Approximate values from a learned model for materials that may not exist:

When orthorhombic Mg3Hg4Si4 (Immm, no. 71) is calculated with ML-r²SCAN, the Poisson ratio (ν) is 0.39.

When hexagonal HoPt4B (P6/mmm, no. 191) is calculated with ML-r²SCAN, the Poisson ratio (ν) is 0.35.